Estimated by a model fitted to DFT

{"compound": "4H-SiC", "system": "pair made of a Re atom occupying a C lattice site and Cl at an interstitial site", "method": "ML-HSE", "binding energy (positive if they attract) (Fermi level at the conduction band's bottom) [eV]": 0.92}
{"compound": "monoclinic HfO2", "system": "pair made of a C atom occupying a Hf lattice site and a Ta atom occupying a Hf lattice site", "method": "ML-HSE", "remark": "shallow levels aren't counted", "transition level above valence band (+3/+2) [eV]": 0.24}